Surrogate-model predictions

Ir(111) (Fm-3m) deposited on BaMg2Sb2(0001) (P-3m1) was studied in estimated r2SCAN+rVV10 (remark: this method failed a lab check: work of separation), where its work of separation per unit area equals 2.32 J/m2.

Within estimated r2SCAN+rVV10, Pd7Se4(100) (P21212) deposited on Bi2GeO5(100) (Cmc21) (remark: this method failed a lab check: work of separation) is found to have a work of separation per unit area of 0.93 J/m2.

P-31m Ta2N(11-2-1) on P63/mmc Hf(0001) was studied in estimated r2SCAN+rVV10, where its work of separation per unit area equals 4.9 J/m2.

Within estimated r2SCAN+rVV10, NbN(100) (Fm-3m) deposited on YNi2(100) (Fd-3m) is found to have a work of separation per unit area of 2.56 J/m2.

P63/mcm Ta5N6(0001) on Pm-3m YZn(110) was studied in estimated r2SCAN+rVV10, where its work of separation per unit area equals 2.44 J/m2.

Within estimated r2SCAN+rVV10, Pm-3m LuMg(111) on P-3m1 Ta2C(0001) is found to have a work of separation per unit area of 3.15 J/m2.

Hf3Ge(110) (P42/n) deposited on RuAs2(010) (Pnnm) was studied in estimated r2SCAN+rVV10 (remark: this method failed a lab check: work of separation), where its work of separation per unit area equals 3.68 J/m2.

MgO2H2(0001) (P-3m1) deposited on CaMg2N2(0001) (P-3m1) was studied in estimated r2SCAN+rVV10, where its work of separation per unit area equals 1.01 J/m2.